Rough figures, taken from calculations and perturbed at random.

Estimated change in the band discontinuities ΔE_v and ΔE_c (In0.5Al0.5As minus In0.5Ga0.5As) for oxygen substituted for arsenic at the interface of In0.5Al0.5As grown on In0.5Ga0.5As(001) (1.44×10¹⁴ atoms/cm²) (approximate r2SCAN): about 0.03 eV.
Approximate r2SCAN with HSE06 band edges Schottky barrier to the valence band for a film of Tl on ZnO(10-10) (remark: this method failed its lab check): 1.96 eV.
We report the approximate HSE06 association energy (p-type limit, E_F = E_v, positive = bound) for a Zn dopant on an Al site adjacent to a Cu interstitial defect in α-Al2O3 (R-3c, #167) (remark: Zn_Al–Cu_i(+2) can rearrange into a lower defect; Zn_Al–Cu_i can rearrange into a lower defect) as -0.4 eV.
The approximate r2SCAN segregation energy E_seg from the Si0.5Ge0.5 interior for F as an interstitial at the interface of Si0.5Ge0.5 on Ge(001) (1.55×10¹⁴ per cm²) (remark: the alloy is an ordered stand-in) is about -0.15 eV.
Note on B6P(10-11) on a Cs2HgO2(001) substrate: VBM of B6P relative to Cs2HgO2 with approximate r2SCAN+rVV10 with HSE06 band edges is -1.45 eV.
The approximate r2SCAN result for the unrelaxed W_ad of a crystalline ZrC electrode on amorphous Al2O3, with 7 interfacial O atoms per nm² (remark: a learned potential made the glass) is about 2.06 J m-2.
Using approximate HSE06, we find that the segregation energy E_seg from the Si0.75Ge0.25 interior for Cu as an interstitial at the interface of Si0.75Ge0.25 on Si(001) (1.69×10¹⁴ per cm²) (remark: the alloy is an ordered stand-in) is -0.08 eV.
This section concerns B in place of Ge or Si at the interface of Si0.5Ge0.5 on Si(111) (1.95×10¹⁴ per cm²) (remark: the alloy is an ordered stand-in), whose relative energy when substituting for Si in the bulk-like region of Si (main interface site = 0) in approximate HSE06 is about 0.32 eV.
The approximate r2SCAN functional places the segregation energy E_seg from the GaAs interior for boron sitting on gallium or indium sites where the In0.5Ga0.5P layer meets the underlying GaAs(001) (0.78×10¹⁴ atoms/cm²) at about -0.16 eV.
The approximate r2SCAN data give the E_seg at the most stable site for the Pd host with Ga solute at T = 650 K as about -0.54 eV.
The approximate r2SCAN value of the E_seg at the most stable site for the Ir host with P solute at T = 800 K is -2.01 eV.
For the Si0.75Ge0.25/Si(110) heterojunction with Tl on an interfacial Ge or Si site (1.19×10¹⁴ atoms/cm²) (remark: the alloy is an ordered stand-in), approximate HSE06 gives the energy on the Si site in the first atomic layer of Si0.75Ge0.25 relative to the main interface site as about 0.05 eV.
